A fitted model's guesses for possibly hypothetical materials

When the BaxCa1−xZrO3 (x = 0.5)/KTaxSb1−xO3 (x = 0.5) heterojunction on LaScO3(001) is calculated with an ML model of a dielectric-dependent hybrid with spin–orbit coupling (remark: this method failed a lab check), the band offset VBM(first layer) − VBM(second layer) is -0.06 eV.

We ran an ML model of a dielectric-dependent hybrid with spin–orbit coupling on the β-Al0.5In0.25Ga1.25O3/β-AlGaO3 heterojunction on β-Al1.25In0.5Ga0.25O3(001) (remark: this method failed a lab check) and found that its band offset VBM(first layer) − VBM(second layer) is 0.16 eV.